## amorphous B71Ti18La11 oxide
ML-r2SCAN with HSE06's shift results
remark: a learned potential made the glass; this method failed a lab check
estimated Eg (Tauc): 4.52 eV

## non-crystalline silicon zinc phosphorus oxide (Si0.7Zn0.25P0.05O1.775)
ML-r2SCAN with HSE06's shift results
remark: a learned potential made the glass; this method failed a lab check
estimated Eg (Tauc): 5.06 eV

## non-crystalline silicon sodium germanium oxide (Si0.67Na0.23Ge0.1O1.655)
ML-r2SCAN with HSE06's shift results
remark: a learned potential made the glass; this method failed a lab check
estimated Eg (Tauc): 5.70 eV

## non-crystalline hafnium strontium niobium oxide (Hf0.68Sr0.22Nb0.1O1.83)
ML-r2SCAN with HSE06's shift results
remark: a learned potential made the glass; this method failed a lab check
estimated Eg (Tauc): 4.75 eV

## non-crystalline Se-Sb-Ge (26 at.% Sb and 14 at.% Ge, balance Se)
ML-r2SCAN with HSE06's shift results
remark: a learned potential made the glass; this method failed a lab check
estimated Eg (Tauc): 1.45 eV

## amorphous Al51La36Hf13 oxide
ML-r2SCAN with HSE06's shift results
remark: a learned potential made the glass; this method failed a lab check
estimated Eg (Tauc): 5.80 eV

## non-crystalline hafnium tellurium tantalum oxide (Hf0.46Te0.32Ta0.22O2.11)
ML-r2SCAN with HSE06's shift results
remark: a learned potential made the glass; this method failed a lab check
estimated Eg (Tauc): 4.15 eV

## amorphous Ni95Al5 oxide
ML-r2SCAN with HSE06's shift results
remark: a learned potential made the glass; this method failed a lab check
estimated Eg (Tauc): 3.87 eV

## non-crystalline zinc hafnium calcium boron oxide (Zn0.72Hf0.14Ca0.1B0.04O1.16)
ML-r2SCAN with HSE06's shift results
remark: a learned potential made the glass; this method failed a lab check
estimated Eg (Tauc): 3.04 eV

## non-crystalline Si27.9In6B1.4O60.1N4.5
ML-r2SCAN with HSE06's shift results
remark: a learned potential made the glass; this method failed a lab check
estimated Eg (Tauc): 4.77 eV

## amorphous Si51B33Ge10Mg6 oxide
ML-r2SCAN with HSE06's shift results
remark: a learned potential made the glass; this method failed a lab check
estimated Eg (Tauc): 6.35 eV

## non-crystalline Te-Sn-As (14 at.% Sn and 4 at.% As, balance Te)
ML-r2SCAN with HSE06's shift results
remark: a learned potential made the glass; this method failed a lab check
estimated Eg (Tauc): 0.31 eV

## amorphous Ca45Hf38Zr17 oxide
ML-r2SCAN with HSE06's shift results
remark: a learned potential made the glass; this method failed a lab check
estimated Eg (Tauc): 5.45 eV

## non-crystalline Se-Ta-Bi (39 at.% Ta and 6 at.% Bi, balance Se)
ML-r2SCAN with HSE06's shift results
remark: a learned potential made the glass; this method failed a lab check
estimated Eg (Tauc): 2.07 eV

## non-crystalline (Si0.65Ge0.23Ti0.12)O2
ML-r2SCAN with HSE06's shift results
remark: a learned potential made the glass; this method failed a lab check
estimated Eg (Tauc): 5.15 eV

## non-crystalline (Y0.69Al0.31)2O3
ML-r2SCAN with HSE06's shift results
remark: a learned potential made the glass; this method failed a lab check
estimated Eg (Tauc): 5.47 eV

## non-crystalline Se-Te-Ga (34 at.% Te and 7 at.% Ga, balance Se)
ML-r2SCAN with HSE06's shift results
remark: a learned potential made the glass; this method failed a lab check
estimated Eg (Tauc): 0.82 eV

## non-crystalline hafnium zirconium aluminum lanthanum oxide (Hf0.62Zr0.22Al0.11La0.05O1.92)
ML-r2SCAN with HSE06's shift results
remark: a learned potential made the glass; this method failed a lab check
estimated Eg (Tauc): 5.37 eV

## amorphous Al54Si35Sc11 oxynitride with 25% N
ML-r2SCAN with HSE06's shift results
remark: a learned potential made the glass; this method failed a lab check
estimated Eg (Tauc): 4.98 eV

## non-crystalline Si-Al-B-O (cation ratio Si:Al:B = 86:9:5)
ML-r2SCAN with HSE06's shift results
remark: a learned potential made the glass; this method failed a lab check
estimated Eg (Tauc): 7.60 eV

## amorphous Sb28Hf6Te66
ML-r2SCAN with HSE06's shift results
remark: a learned potential made the glass; this method failed a lab check
estimated Eg (Tauc): 0.72 eV

## non-crystalline hafnium silicon aluminum oxide (Hf0.5Si0.35Al0.15O1.925)
ML-r2SCAN with HSE06's shift results
remark: a learned potential made the glass; this method failed a lab check
estimated Eg (Tauc): 5.88 eV

## non-crystalline titanium bismuth silicon aluminum oxide (Ti0.49Bi0.28Si0.13Al0.1O1.81)
ML-r2SCAN with HSE06's shift results
remark: a learned potential made the glass; this method failed a lab check
estimated Eg (Tauc): 3.88 eV

## non-crystalline Se-P-Sb (10 at.% P and 4 at.% Sb, balance Se)
ML-r2SCAN with HSE06's shift results
remark: a learned potential made the glass; this method failed a lab check
estimated Eg (Tauc): 1.41 eV